Surrogate-model predictions

formula, symmetry, case, method, remark, result
c-silicon, -, complex of an Au substitutional and a Zn substitutional (Au_{Si}–Zn_{Si}), ML-HSE06, -, "E_bind ((Au_{Si}-Zn_{Si})[+] from Au_{Si}[+] + Zn_{Si}[0], positive if bound) 1.63 eV"
HfO2 (hafnia), "Pca21, orthorhombic", complex of Co in an interstitial position and N in an interstitial position (Co_{i}–N_{i}), ML-HSE06, shallow levels aren't counted, (4+/5+) charge transition level above the VBM 1.07 eV
sapphire (aluminum oxide), -, complex of substitutional Cl on the O site and substitutional Sb on the Al site (Cl_{O}–Sb_{Al}), surrogate HSE06, shallow levels aren't counted, (3-/-) charge transition level above the VBM 7.89 eV
monoclinic gallium(III) oxide, -, complex of substitutional Re on the Ga site and substitutional Sn on the Ga site (Re_{Ga}–Sn_{Ga}), surrogate HSE06, shallow levels aren't counted, (3+/4+) charge transition level above the VBM 1.1 eV
beta-silicon carbide, -, complex of a Si vacancy defect and Cl in an interstitial position (Vac_{Si}–Cl_{i}), estimated HSE06, -, "E_bind ((Vac_{Si}-Cl_{i})[+] from Vac_{Si}[0] + Cl_{i}[+], positive if bound) 3.04 eV"
diamond-cubic germanium, "Fd-3m, cubic", "interstitial C diffusion, -2 charge state", ML-estimated HSE06, -, migration barrier 0.7 eV
InGaZnO4 (IGZO), "P2/m, monoclinic", "complex of substitutional Na on the Ga site and substitutional Sn on the Ga site (Na_{Ga}–Sn_{Ga}), ordered alloy structure", ML-estimated HSE06, -, "E_bind ((Na_{Ga}-Sn_{Ga})[0] from Na_{Ga}[-] + Sn_{Ga}[+], positive if bound) 0.54 eV"
ZnS, F-43m, "Ru migration by the interstitial mechanism, zinc-blende, charge +2", ML-predicted r2SCAN, -, migration barrier 1.31 eV
wurtzite GaN, P63mc, Li on Ga's site next to interstitial Cu, ML-HSE06, -, "E_bind ((Li_{Ga}-Cu_{i})[-] from Li_{Ga}[2-] + Cu_{i}[+], positive if bound) 2.32 eV"
rutile TiO2, P42/mnm, vacancy of Ti next to interstitial Mn, surrogate HSE06, -, "E_bind (neutral pair from neutral constituents, positive if bound) 6.18 eV"
ordered Hf0.5Zr0.5O2, "Pc, monoclinic", "complex of substitutional C on the Zr site and substitutional F on the O site (C_{Zr}–F_{O}), ordered alloy structure", surrogate HSE06, shallow levels aren't counted, (5-/3-) charge transition level above the VBM 5.11 eV
alpha-quartz germania, "P3121, trigonal", complex of substitutional S on the O site and substitutional Y on the Ge site (S_{O}–Y_{Ge}), ML-HSE06, shallow levels aren't counted, acceptor ionization energy (-/0) 2.94 eV
monoclinic zirconium dioxide, "P21/c, monoclinic", complex of substitutional In on the Zr site and substitutional Ti on the Zr site (In_{Zr}–Ti_{Zr}), ML-HSE06, -, "E_bind ((In_{Zr}-Ti_{Zr})[0] from In_{Zr}[0] + Ti_{Zr}[0], positive if bound) 0.22 eV"
zincblende gallium(III) arsenide, "F-43m, cubic", complex of a Ga-on-As antisite defect and substitutional Na on the Ga site (Ga_{As}–Na_{Ga}), surrogate HSE06, -, "E_bind ((Ga_{As}-Na_{Ga})[-] from Ga_{As}[0] + Na_{Ga}[-], positive if bound) 1.09 eV"
CuAu-I ordered In0.5Ga0.5As, -, "complex of substitutional Cl on the As site and Ni in an interstitial position (Cl_{As}–Ni_{i}), ordered alloy structure", ML-HSE06, -, "E_bind (neutral pair from neutral constituents, positive if bound) 0.39 eV"
zincblende zinc telluride, "F-43m, cubic", "migration of the Ta_{Zn}–Vac_{Zn} pair, neutral", ML-HSE06, -, migration barrier 1.59 eV